Estimates for ideal, clean interfaces

orthorhombic Ir2Si(100)/orthorhombic ZrPtGe(100) / estimated r2SCAN+rVV10 / ideal work of separation (W_sep): 5.88 J m-2
cubic Nb3Sn(111)/hexagonal SrCuAs(0001) / estimated r2SCAN+rVV10 (remark: this method failed a lab check: work of separation) / ideal work of separation (W_sep): 1.93 J m-2
tetragonal TaRu(110)/hexagonal Zr3Al3C5(0001) / estimated r2SCAN+rVV10 / ideal work of separation (W_sep): 3.46 J m-2
tetragonal MnPt(101)/monoclinic Sc2Si2O7(110) / estimated r2SCAN+rVV10 (remark: this method failed a lab check: work of separation) / ideal work of separation (W_sep): 0.91 J m-2
Fd-3m LuRh2(110) on Fd-3m YNi2(110) / estimated r2SCAN+rVV10 / ideal work of separation (W_sep): 4.84 J m-2
orthorhombic Pd3S(110)/trigonal SnS2(0001) / estimated r2SCAN+rVV10 (remark: this method failed a lab check: work of separation) / ideal work of separation (W_sep): 1.08 J m-2
monoclinic MoTe2(001)/orthorhombic V6Si5(011) / estimated r2SCAN+rVV10 / ideal work of separation (W_sep): 0.96 J m-2
cubic CoAl(100)/cubic K2SnCl6(100) / estimated r2SCAN+rVV10 (remark: this method failed a lab check: work of separation) / ideal work of separation (W_sep): 0.57 J m-2
tetragonal CaCrO4(110)/hexagonal MoTe2(0001) / estimated r2SCAN+rVV10 / ideal work of separation (W_sep): 0.3 J m-2
orthorhombic VB(010)/tetragonal MgGeP2(101) / estimated r2SCAN+rVV10 (remark: this method failed a lab check: work of separation) / ideal work of separation (W_sep): 2.93 J m-2
hexagonal ThIr5(0001)/rhombohedral PtCoO2(01-12) / estimated r2SCAN+rVV10 / ideal work of separation (W_sep): 3.23 J m-2
tetragonal ZrO2(100)/cubic TiNiSn(110) / estimated r2SCAN+rVV10 / ideal work of separation (W_sep): 1.86 J m-2
cubic Ti3InN(100)/orthorhombic V2B3(010) / estimated r2SCAN+rVV10 / ideal work of separation (W_sep): 6.6 J m-2
cubic ZnSe(110)/trigonal SrMg2N2(0001) / estimated r2SCAN+rVV10 / ideal work of separation (W_sep): 0.59 J m-2
Fd-3m YIr2(110) on Pm-3m HfIr3(110) / estimated r2SCAN+rVV10 / ideal work of separation (W_sep): 5.61 J m-2
tetragonal MoSi2(110)/trigonal BeF2(10-10) / estimated r2SCAN+rVV10 (remark: this method failed a lab check: work of separation) / ideal work of separation (W_sep): 0.63 J m-2
Cmcm Hf3AlN(001) on P21/m HfTe3(001) / estimated r2SCAN+rVV10 / ideal work of separation (W_sep): 2.02 J m-2
NiAl(110) deposited on Si-ended W5Si3(110) / estimated r2SCAN+rVV10 (remark: this method has passed no lab check, and failed one on pairs that react) / separation work: 2.83 J m-2
cubic ZrIr3(100)/cubic Cu3VSe4(100) / estimated r2SCAN+rVV10 (remark: this method failed a lab check: work of separation) / ideal work of separation (W_sep): 2.21 J m-2
P-6m2 WN(10-10) on Pnma Sb2Se3(101) / estimated r2SCAN+rVV10 (remark: this method failed a lab check: work of separation) / ideal work of separation (W_sep): 0.41 J m-2
cubic Ar(111)/hexagonal ZnO(0001)B / estimated r2SCAN+rVV10 / ideal work of separation (W_sep): 0.2 J m-2
tetragonal PbBrF(001)/tetragonal ZnIn2Se4(001) / estimated r2SCAN+rVV10 / ideal work of separation (W_sep): 0.4 J m-2
Pnnm FeAs2(010) on Pmn21 Cu2ZnSiS4(110) / estimated r2SCAN+rVV10 / ideal work of separation (W_sep): 0.65 J m-2
P-6m2 TaN(10-10) on P-3m1 Ni2In3(01-11) / estimated r2SCAN+rVV10 / ideal work of separation (W_sep): 1.26 J m-2
trigonal Ti6O(10-10)/trigonal Ti3O(10-10) / estimated r2SCAN+rVV10 / ideal work of separation (W_sep): 4.94 J m-2
tetragonal V5Si3(110)/SiO2(001) [I-42d] / estimated r2SCAN+rVV10 (remark: this method failed a lab check: work of separation) / ideal work of separation (W_sep): 2.48 J m-2
cubic Rh(110)/monoclinic Ta2O5(110) / estimated r2SCAN+rVV10 (remark: this method failed a lab check: work of separation) / ideal work of separation (W_sep): 1.57 J m-2
orthorhombic Hf3AlN(021)/cubic Al(110) / estimated r2SCAN+rVV10 / ideal work of separation (W_sep): 2.84 J m-2
cubic Au(111)/rhombohedral Ni3C(01-12) / estimated r2SCAN+rVV10 / ideal work of separation (W_sep): 3.35 J m-2
Os(0001) deposited on Si-ended W5Si3(110) / estimated r2SCAN+rVV10 (remark: this method has passed no lab check, and failed one on pairs that react) / separation work: 4.17 J m-2
hexagonal La10Si8O3(10-10)/orthorhombic PtSi(011) / estimated r2SCAN+rVV10 / ideal work of separation (W_sep): 2.43 J m-2
P-3m1 Ag2F(01-11) on Fm-3m YH2(111) / estimated r2SCAN+rVV10 / ideal work of separation (W_sep): 2.51 J m-2